Estimates, from a fitted model

# ML-estimated Debye temperature θ_D [kelvin]; ML-estimated formation enthalpy per atom [eV per atom]
Eu3Si5, 313 -0.63
Ir0.86Pd0.14, 382 0.02
PrOs2.31Ga0.69C, 295 -0.30
Li30N7O12P3, 695 -1.70
NbTaTiWZr, 257 -0.09
Pb0.8Sn0.2Se0.1Te0.9, 175 -0.36
SbBMo, 453 -0.20
Bi2Mg, 135 -0.18
S2SiTa, 335 -0.93
Sm2Ta14Cr14In2Co3, 330 -0.08
Bi4La3Mn3, 181 -0.67
O10Sr4Zr3, 533 -3.59
Co2Ge2Li, 404 -0.28
Eu2IrTb, 136 -0.45
Au2NbSi2, 265 -0.27
CrPd3 (Pm-3m), 311 -0.11
Pr5Zr3, 173 -0.09